Source of all values: a machine-learned model estimating the named method's output, not calculations or measurements. Some random noise has been added.

ML-predicted r2SCAN | substitutional Bi where ZrPt3 meets SiGe(001) (remark: an idealized interface) | interface segregation energy (lowest-energy interface site minus semiconductor bulk site) | about -0.1 eV
Checked the ML-predicted r2SCAN interfacial dopant segregation energy for substitutional As on the Si site at the boundary between Si(001) and a film of YAs (rock salt) (remark: an idealized interface) and got -0.87 eV.
Going by ML-predicted r2SCAN, the work of separation (relaxed separated slabs minus the joined interface, per unit area, with the impurity on its preferred side) for In(101) on scheelite-type BaWO4(001) with an amount of S equivalent to 1.05 ML trapped beneath the film (remark: not checked against measurements) should be about 0.3 J/m2.
Evaluating the association energy (energy released on pairing, with all species neutral) for one Te atom in place of a host O atom and an extra N atom between lattice sites side by side in BeO with ML-predicted HSE06 gives 1.60 eV.
As for the Nb_i defect at the boundary between Ge(110) and a film of HfGe (FeB type) (remark: an idealized interface), the interfacial dopant segregation energy with ML-predicted r2SCAN comes out at -3.35 eV.
This section concerns one Zn atom in an interstitial position located at the Si(001)/amorphous Al0.6Ti0.4O1.7 boundary (remark: an idealized interface; a learned potential made the glass), whose dopant segregation energy (best interface site relative to the semiconductor interior, negative if the interface is preferred) in ML-predicted r2SCAN is -1.1 eV.
The total association energy (energy released when the vacancy and all dopants come together, all species neutral) that ML-predicted HSE06 assigns to a cluster of one As and one Sb substituted next to a vacancy in Si (Fd-3m) is 3.5 eV.
The ML-predicted HSE06 data give the binding energy (separated minus paired, all defects neutral) for B at a site normally held by Ge and a single Au atom replacing Si side by side in SiGe, ordered as zinc blende (the real alloy is random) as 0.6 eV.
